Machine-learning estimates, not calculations

Crystal, Theory, Remark, Work of separation [J m⁻²]
Pt(111) coating on diamond-type C(110), estimated r2SCAN+rVV10, this method failed its lab check, 4.18
In(001) on α-W(110), estimated r2SCAN+rVV10, -, 2.79
Cmcm TaB(010) on Pnma FeB(110), estimated r2SCAN+rVV10, -, 4.75
F-43m TaRuSb(110) on I-42d ZnSnAs2(101), estimated r2SCAN+rVV10, -, 2.02
LaCuO3(10-14) on Gd2Sn2O7(110), estimated r2SCAN+rVV10, this method failed a lab check: work of separation, 1.06
Mo5Si3(100) on TbTe(100), estimated r2SCAN+rVV10, -, 2.09
Os(0001) coating on WO2(111), estimated r2SCAN+rVV10, "this method has passed no lab check, and failed one on pairs that react", 3.01
Pm-3m RuAl(111) on P63/mmc MoSe2(0001), estimated r2SCAN+rVV10, this method failed a lab check: work of separation, 1.37
TiIr3(111) on La2O2Se(0001), estimated r2SCAN+rVV10, this method failed a lab check: work of separation, 1.55
TaB(010) on NaF(100), estimated r2SCAN+rVV10, this method failed a lab check: work of separation, 1.5
P63/mmc Ti2GaC(0001) on Fm-3m MnSe(100), estimated r2SCAN+rVV10, this method failed a lab check: work of separation, 2.72
CdSnAs2(100) on KN3(001), estimated r2SCAN+rVV10, -, 0.45
ScB2(11-20) on NiB(010), estimated r2SCAN+rVV10, -, 3.81
Na2S(111) on SrP(10-10), estimated r2SCAN+rVV10, -, 0.6
V3Ge(110) on VB2(10-12), estimated r2SCAN+rVV10, -, 5.53
Mo2B(101) on TiW(100) [bcc (100)], estimated r2SCAN+rVV10, -, 5.34
RuO2(101) on Sr2Ru3O10(100), estimated r2SCAN+rVV10, -, 1.21
β-Co(110) on CrB4(001), estimated r2SCAN+rVV10, -, 4.18
AgAuF4(110) on SnTe(110), estimated r2SCAN+rVV10, -, 0.96
Ag2BaSnS4(001) on CaIr2P2(10-10), estimated r2SCAN+rVV10, -, 1.24
FePt(001) on Ga2Te5(100), estimated r2SCAN+rVV10, this method failed a lab check: work of separation, 2.08
Sc(0001) coating on Y2SiO5(001), estimated r2SCAN+rVV10, this method failed a lab check: a work of adhesion's change between two substrates, 1.64
Cmcm InI(111) on I-42d CdSiAs2(110), estimated r2SCAN+rVV10, -, 0.51
P-3m1 SrMg2Sb2(0001) on P63mc BeO(0001)B, estimated r2SCAN+rVV10, -, 1.11